These notes report only estimates from a machine-learned model of what the named methods would give, not calculations or measurements. Some random noise has been added.

Checked the ML-predicted r2SCAN+rVV10 work of separation after relaxation for an overlayer of Cr(110) on TaN(110) (rock salt structure) with 7.3e14 atoms/cm² of B at the buried interface (remark: this method has passed no lab check, and failed one on pairs that react) and got 3.9 J m-2.
The ML-predicted r2SCAN meta-GGA functional places the work of separation (relaxed, with the impurity staying on whichever surface gives the lower energy) for Cu(001) on MoB(112) (α-MoB type) with Ti at an areal density of 3.9 nm^-2 where the two meet (remark: not checked against measurements) at 3.32 J m-2.
At the ML-predicted HSE06 hybrid DFT level, the pairing energy (isolated defects minus complex) for neutral defects for the complex formed by a Cl substitutional and a C substitutional in diamond cubic Si is 1.5 eV.
For a system consisting of a dopant-vacancy complex of composition Be4V in Si-I with the S_i defect attached (remark: all defects neutral), the ML-predicted HSE06 hybrid DFT binding energy of the added interstitial is about 5.49 eV.
Turning to sulfur incorporated on the oxygen sublattice next to vanadium incorporated on the silicon sublattice in disilicon dinitride oxide (Si$_{2}$N$_{2}$O) (Cmc2$_{1}$), the ML-predicted HSE06 hybrid DFT binding energy for neutral pair from neutral constituents (energy cost of separating the pair) amounts to about 0.20 eV.
For the Pd(001)/Y2O3(110) (bixbyite type) boundary decorated with S at 0.60 monolayer coverage (remark: not checked against measurements), we find the ML-predicted r2SCAN meta-GGA relaxed interfacial work of separation to be 0.6 J m-2.
ML-predicted r2SCAN meta-GGA dopant segregation energy (positive if the dopant prefers the semiconductor interior to every interface site) for a single Te atom replacing Si at the amorphous TaYO4/Si(100) interface (remark: an idealized interface; a learned potential made the glass): -1.8 eV.
If ML-predicted HSE06 hybrid DFT is used for Bi on Ga's site next to interstitial Ta in zinc-blende GaP (F-43m), the resulting binding energy E_b for neutral pair from neutral constituents (> 0 is attractive) is 0.48 eV.
Going by ML-predicted r2SCAN+rVV10, the work of separation for the RuAl(110)/ReB2(11-20) (rhenium diboride type) junction incorporating O at an areal density of 6.7 nm^-2 (remark: this method has passed no lab check, and failed one on pairs that react) should be 3.1 J m-2.
If ML-predicted r2SCAN meta-GGA is used for an interstitial B atom at the Si(110) face beneath a layer of V3Sn (relaxed from COD 1540204) (remark: an idealized interface), the resulting best-site segregation energy is -3.9 eV.
The ML-predicted HSE06 hybrid DFT functional places the neutral complex binding energy for the H adatom as a nearest neighbour of Te substituting for Se in 1L-WSe2 at 0.1 eV.
The pairing energy (energy released on pairing) for neutral defects obtained with ML-predicted HSE06 hybrid DFT for a nearest-neighbor Be(Zn)–Pt(i) pair in zinc telluride is 1.2 eV.
Next is an interface between YSb (rock salt) and Si(100) containing C occupying one Si site (remark: an idealized interface), where ML-predicted r2SCAN meta-GGA puts the segregation energy per atom (most stable interface position minus a position inside the semiconductor) at -0.5 eV.
